In place of calculations or measurements, all entries below give a machine-learned model's estimate of what the named method would yield. Some random noise has been added.

The ML-estimated HSE06 total binding energy for a vacancy with one N and three Bi on neighbouring lattice sites in Si (remark: all defects neutral) is 7.59 eV.
Turning to a vacancy with three P on neighbouring lattice sites in Ge (Fd-3m) with interstitial Pt attached (remark: all defects neutral), the ML-estimated HSE06 incremental interstitial binding energy amounts to 3.75 eV.
At the ML-estimated HSE06 level, the interstitial-to-cluster binding energy for Ge containing one Al atom in an interstitial position attached to the dopant-decorated vacancy Se2V (remark: all defects neutral) is 3.7 eV.
Question: For substitutional Hf on the Ge site next to the Ca_Ge substitutional defect in SiGe, ordered as zinc blende (the real alloy is random), what is the binding energy (cost of moving the two defects far apart, all species neutral) in ML-estimated HSE06? Answer: about 0.89 eV.
In this work, the total cluster binding energy for the vacancy-centred TeS2V cluster in germanium (remark: all defects neutral) at the ML-estimated HSE06 level is about 6.9 eV.
For a pair of adjacent defects in silicon comprising Ca at a site normally held by Si and Ni on a host lattice site (remark: all defects neutral), we find the ML-estimated HSE06 binding energy to be 1.89 eV.
For the defect in Ge (Fd-3m) made by adding the Cu_i defect to the vacancy-dopant cluster NV, the incremental binding energy (separate cluster and interstitial minus the combined complex, all neutral) expected from ML-estimated HSE06 is 3.6 eV.
The pair dissociation energy (energy needed to split the neutral pair into isolated neutral defects) for a substitutional W atom and Mo substituting for Ge side by side in germanium, according to ML-estimated HSE06, is about 1.38 eV.
For the B_i defect bound to a complex of one vacancy and four Sb on adjoining lattice sites in Ge, the ML-estimated HSE06 interstitial detachment energy (cost of moving the added interstitial far from the cluster, all species neutral) is 3.0 eV.
This section concerns the defect in silicon made by adding Nb at an interstitial site to a vacant site bordered by two B in substitutional positions, whose interstitial trapping energy (energy before capture minus energy after, neutral charge states throughout) in ML-estimated HSE06 is about 3.8 eV.
Density functional theory with ML-estimated HSE06 puts the neutral complex binding energy for SiGe, ordered as zinc blende (the real alloy is random) containing La substituting for Si and a single Pt interstitial as nearest neighbours at 2.4 eV.
ML-estimated HSE06 predicts the neutral-pair binding energy for O at an interstitial site and interstitial Cr in adjacent positions in the silicon lattice to be 0.5 eV.
This section concerns the defect in silicon made by adding a single Ag interstitial to the vacancy-centred Bi3V cluster, whose trap binding energy (last interstitial only, all species neutral, positive if trapped) in ML-estimated HSE06 is 1.7 eV.
Estimated interstitial trapping energy (energy before capture minus energy after, neutral charge states throughout) for a single Hf interstitial trapped by a vacancy whose nearest neighbours include three N in silicon (ML-estimated HSE06): about 2.2 eV.
For reference, the ML-estimated HSE06 neutral complex binding energy for Ca on a host lattice site in the first coordination shell of Sr substituting for Ge in Ge is 2.58 eV.
